Throughout this document, values are a machine-learned model's estimates of what the named functional would produce, not calculations or measurements. Some random noise has been added.

For As substituting for Si as a nearest neighbour of H on the C sublattice in 3C-SiC (remark: all defects neutral), the defect-defect binding energy at the surrogate HSE06 level of theory is 2.34 eV.
For the Co(0001)/Sn-ended SrSnO3(010) (orthorhombic perovskite structure) interface with Mn at a dose of 1.3e15 cm^-2 (remark: this method failed a lab check: a work of adhesion's change between two substrates), we find the surrogate r2SCAN+rVV10 work of separation (relaxed separated slabs minus the joined interface, per unit area, with the impurity on its preferred side) to be about 3.0 J/m².
For an extra Zr atom between lattice sites at the interface of TiAl (L10) on SiGe(110) (remark: an idealized interface), surrogate r2SCAN gives the energy of segregation (dopant at the optimal interface site minus dopant in the semiconductor) as -3.3 eV.
The relaxed work of adhesion for W(110) in contact with matlockite-type LaOBr(001) across an interface containing an amount of Cl equivalent to 3/4 ML (remark: not checked against measurements), according to surrogate r2SCAN, is 0.0 J/m².
We consider an interstitial Mn atom at the plane of contact between TiIr (relaxed from COD 1523519) and Ge(001) (remark: an idealized interface), for which the surrogate r2SCAN segregation energy (final minus initial energy as the dopant leaves the semiconductor interior for the best interface site) is -2.1 eV.
For reference, the surrogate r2SCAN segregation energy per atom (most stable interface position minus a position inside the semiconductor) for a single Ta interstitial at the buried interface of Os-covered Si(111) (remark: an idealized interface) is -3.2 eV.
Modelling Bi(0001) in contact with BiOCl(001) (matlockite structure) across an interface containing 1.57 ML of H (remark: not checked against measurements) with surrogate r2SCAN, one finds that the film-substrate work of separation (including relaxation, with the impurity remaining on the surface where it is more stable) is 0.2 J/m².
For a film of TiAl(101) on delafossite-type PtCoO2(01-12) with a sheet density of 1.2e15 H atoms per cm² at the interface (remark: not checked against measurements), we find the surrogate r2SCAN film-substrate work of separation (including relaxation, with the impurity remaining on the surface where it is more stable) to be 1.55 J/m².
The short answer is that the surrogate r2SCAN+rVV10 interfacial work of separation (both surfaces relaxed, impurity retained by the one that binds it more strongly) for Sn(100) bonded to MoO2(010) (tugarinovite structure) with C at a dose of 4.7e14 cm^-2 in between (remark: this method has passed no lab check, and failed one on pairs that react) is about 0.3 J/m².
Our surrogate r2SCAN estimate of the dopant segregation energy (positive if the dopant prefers the semiconductor interior to every interface site) for TaMoN (relaxed from COD 1525430) on SiGe(110) with interstitial Zn at the interface (remark: an idealized interface) is about -1.8 eV.
With the surrogate r2SCAN functional, the relaxed interfacial work of separation for the interface between Al3Sc(111) and B-ended VB2(0001) (aluminium diboride structure) containing a sheet density of 7.8e14 N atoms per cm² (remark: not checked against measurements) works out to about 1.5 J/m².
The surrogate r2SCAN interface segregation energy (referenced to the dopant inside the semiconductor, negative if the best interface site attracts it) for one Ni atom in an interstitial position at the Ni2Ge/Ge(001) interface (remark: an idealized interface) is -0.9 eV.
Surrogate HSE06 neutral-pair binding energy (positive when the pair is more stable than its separate neutral parts) for a vacancy on the Cd sublattice paired with substitutional Cu on the Cd site at nearest-neighbour distance in CdTe: -0.1 eV.
If you need the work of separation (relaxed separated slabs minus the joined interface, per unit area, with the impurity on its preferred side) for Pd(001)/InTaO4(-111) (wolframite structure) with Cl at 0.56 monolayer coverage between film and substrate (remark: this method failed a lab check: a work of adhesion's change between two substrates), surrogate r2SCAN+rVV10 gives 0.3 J/m².
For the total association energy (energy released when the vacancy and all dopants come together, all species neutral) for a single TeInV defect in Si, the surrogate HSE06 value is 5.4 eV.
